# Approximate values from a learned model for materials that may not exist

[ML-DFT-r2SCAN] Sc2Co3Cu3 (Pmmm): resistivity at 300 K = 18 μΩ cm
[ML-DFT-r2SCAN] BiSn4PTe4 (I4/m): resistivity at 300 K = 60 μΩ cm
[ML-DFT-r2SCAN] BaCu5Al2 (Immm): resistivity at 300 K = 17 μΩ cm
[ML-PBEsol with spin–orbit coupling] MoNi12Ge3 (I4/mmm): resistivity at 300 K = 40 μΩ cm
[ML-DFT-r2SCAN] Sc12Co11Pt4 (P4/nmm): resistivity at 300 K = 16 μΩ cm
[ML-PBEsol with spin–orbit coupling] CaNbC2 (P4/mmm): resistivity at 300 K = 29 μΩ cm
[ML-PBEsol with spin–orbit coupling] Mn5Ru (P6/m): resistivity at 300 K = 73 μΩ cm
[ML-DFT-r2SCAN] Hf2Ta4C5 (C2/c): resistivity at 300 K = 25 μΩ cm